Learned estimates of DFT results for possibly hypothetical materials

ML-r²SCAN+rVV10 run on Cs2Sr2SbP [Fdd2] finished: electron mass (along c) = 0.3 m_e
ML-r2SCAN run on Li₃AlS₃ [P3̄m1] finished: electron mass (along c) = 0.9 m_e
ML-r²SCAN+rVV10 run on Fr₂CrS₂ [Ibam] finished: electron mass (along c) = 0.8 m_e
ML-r2SCAN run on NaRbF2 [Pnnm] finished: electron mass (along c) = 0.5 m_e